ML estimates for real and hypothetical materials (not calculations).

With ML-r2SCAN+D3, we obtain for a-Ge–Si–Te (4 at.% Ge, 13 at.% Si and 83 at.% Te) (remark: a learned potential made the glass) a predicted electronic band gap ignoring tail states of 1.02 eV.
With ML-r2SCAN, we obtain for Mg6AgAl (F-43m, cubic) a shear elastic modulus of 23.7 GPa.
With ML-r2SCAN+rVV10, we obtain for P21 Te2O5(100) on Fm-3m YP(100) (remark: this method failed a lab check) a work of separation W_sep of 1.80 J m⁻².
Calculations on Nb on Zr's site in Ti3ZrO8 (P-1) with ML-DD-RSH-CAM (remark: further charges may be stable) yield a (0/-1) defect level above the top of the valence band of 4.17 eV.
With ML-r2SCAN, we obtain for the (100) face of Y3HfN4 (Cmmm, orthorhombic) a surface formation energy of 1.24 J m⁻².
Calculations on Sc24WGe15 (P4/nnc, tetragonal) with ML-r2SCAN yield a bulk modulus B0 of 90 GPa.
With ML-r2SCAN with HSE06's shift, we obtain for a-Si0.33Hf0.32B0.22Mg0.13Ox (remark: a learned potential made the glass; this method failed a lab check) a predicted optical band gap Eg from the Tauc plot of 6.13 eV.
Calculations on PbZr0.75Sn0.25O3/K0.5Ag0.5Nb0.75Sb0.25O3 on LaInO3(001) with an ML model of a dielectric-dependent hybrid with spin–orbit coupling (remark: this method failed a lab check) yield a valence band offset Ev(PbZr0.75Sn0.25O3) − Ev(K0.5Ag0.5Nb0.75Sb0.25O3) of 0.50 eV.
With ML-r2SCAN+D3, we obtain for a-Ge–Si–Se (12 at.% Ge, 33 at.% Si and 55 at.% Se) (remark: a learned potential made the glass) a formation energy of -0.25 eV per atom.
Calculations on Na2La2NpTi3O12 (C2/m) with ML-r2SCAN, quasi-harmonic to first order yield an average linear CTE at room temperature (r2SCAN) of 11.4 ppm/K.
With ML-HSE06, we obtain for amorphous Ge29Si6Se65 (remark: a learned potential made the glass) a predicted electronic band gap ignoring tail states of 2.23 eV.
Calculations on C4H7CuNO5 (P21/c) with ML-r2SCAN and HSE06 yield a total (electronic + ionic) dielectric constant of 4.24.